Task: estimate the ML-DFT-r2SCAN result for FeAsO3 [C2/c].
Answer: max. phonon frequency 797 cm⁻¹

Task: estimate the ML-DFT-r2SCAN result for orthorhombic Sr6Mn2Nb4As9 [Pmc2_1, #26].
Answer: DOS(EF) 0.236 per eV per atom

Task: estimate the ML-HSE06+SOC result for the Ga0.125Al0.875N/In0.1875Al0.1875Ga0.625N heterojunction (substrate: Al0.75Ga0.25N(0001)).
Answer: estimated energy gap of In0.1875Al0.1875Ga0.625N 2.83 eV

Task: estimate the ML-r²SCAN+rVV10 result for monoclinic Rb3Pa2NpS6 [C2/m, #12].
Answer: E_form (SOC) -1.79 eV atom⁻¹

Q: What does ML-DFT-r2SCAN give for monoclinic AcTaO4 [P2_1/c, #14]?
A: The net magnetization is 0.000 μB per atom.

Task: estimate the ML-DFT-r2SCAN result for tetragonal SrTaO2N [I4/mcm, #140].
Answer: Eg (r2SCAN, no SOC) 1.24 eV

Q: What does ML-r²SCAN shifted to the HSE06 gap give for orthorhombic NaTe2F11 [Ima2, #46]?
A: The 589 nm refractive index is 1.50.

Q: What does ML-r²SCAN+rVV10 give for triclinic Rb2Sr2BPb2N2Cl7 [P-1, #2]?
A: The hole density-of-states effective mass is 4.5 m_0.